Estimated by a model fitted to DFT

When cubic Ba<sub>3</sub>SnO(100) on orthorhombic Ir<sub>2</sub>Si(100) is calculated with ML-r2SCAN+rVV10, the ideal work of separation is 2.63 J/m2.